Output of a DFT surrogate for materials that may not exist (not first-principles results):

Al8Cr5 (No. 160); ML-r2SCAN (remark: without LO-TO splitting); ω_max(Γ) 402 cm^-1
In4Ra3O9 (No. 166); ML-r2SCAN (remark: without LO-TO splitting); ω_max(Γ) 648 cm^-1
La2SrSi3O10 (No. 11); ML-r2SCAN (remark: without LO-TO splitting); ω_max(Γ) 1061 cm^-1
Ir5Bi4LaO15 (No. 1); ML-r2SCAN+U (remark: without LO-TO splitting); ω_max(Γ) 678 cm^-1